{"compound": "BaSm6Si2", "space_group": "C2/m", "method": "ML-DFT (r2SCAN)", "B_0 [GPa]": 36}